These notes report only estimates from a machine-learned model of what the named methods would give, not calculations or measurements. Some random noise has been added.

The ML-HSE06 functional places the binding energy Eb (energy cost of separating the pair) for neutral pair from neutral constituents for the S–As complex (S_i–As_Si) in Si at about 0.44 eV.
The overall cluster binding energy (all species neutral, positive when more stable than the fully separated parts) obtained with ML-HSE06 for a vacancy decorated with one Mg and three S on adjacent substitutional sites in Si-I is 9.6 eV.
Property: pairing energy for neutral defects (positive means attraction); system: a complex of a Ti interstitial defect and an Au interstitial defect in diamond cubic elemental silicon; ML-HSE06 value: 1.1 eV.
Note on a pair made of a Ca substitutional and interstitial W (Ca_Ge–Wᵢ) in α-Ge: pair binding energy for neutral pair from neutral constituents (positive = bound) with ML-HSE06 is about 2.0 eV.
Within the ML-HSE06 approximation, the total binding energy (fully separated minus clustered, neutral charge states throughout) for a cluster of one P and three Zn substituted next to a vacancy in Ge (germanium) takes the value 4.2 eV.
Question: For the complex formed by substitutional strontium and sodium at an interstitial site in Ge, what is the binding energy (positive if they attract) (between neutral defects) in ML-HSE06? Answer: 2.0 eV.
For Au on Si's site next to interstitial Al in diamond cubic Si (Fd-3m), we find the ML-HSE06 E_bind (neutral defects, positive means attraction) to be 2.2 eV.
The short answer is that the ML-HSE06 interstitial-to-cluster binding energy for interstitial nickel held at a vacancy decorated with one S on adjacent substitutional sites in silicon-I (remark: all defects neutral) is 3.15 eV.
Checked the ML-HSE06 binding energy of the complex (positive means attraction) for neutral pair from neutral constituents for interstitial tantalum next to a substitutional tin dopant in silicon and got about 0.5 eV.
Evaluating the pair binding energy for neutral pair from neutral constituents (positive = bound) for a complex of Ag in an interstitial position and Zr in an interstitial position in zinc blende Si₀.₅Ge₀.₅ (compositionally ordered alloy) with ML-HSE06 gives 0.59 eV.
With exchange and correlation described by ML-HSE06, the binding energy (positive if they attract) (between neutral defects) for the Co(i)–Au(Si) complex in diamond cubic Si is 1.69 eV.
For reference, the ML-HSE06 pair binding energy for neutral pair from neutral constituents (positive means attraction) for a defect pair of a substitutional aluminum impurity and a substitutional boron impurity in Ge is 0.02 eV.
What does ML-HSE06 give for the binding energy (positive if they attract) (between neutral defects) of substitutional Br on the Ge site next to substitutional Zr on the Si site in zinc blende Si0.5Ge0.5 (modeled as an ordered alloy)? 2.35 eV.
Applied to Cu at a substitutional site paired with Pt at a substitutional site (Cu_Ge–Pt_Ge) in diamond-cubic germanium, ML-HSE06 gives the pairing energy for neutral pair from neutral constituents (energy released on pairing) as about 0.2 eV.
The ML-HSE06 functional places the association energy (neutral pair from neutral constituents, > 0 is attractive) for a defect pair of a substitutional Na atom and a Mo interstitial defect in Ge (germanium) at 2.6 eV.
